Estimated by a model fitted to DFT

cubic YPt3 (100)/cubic LaTe (100) junction by surrogate r²SCAN+rVV10 -> work of separation per unit area 2.82 J m⁻²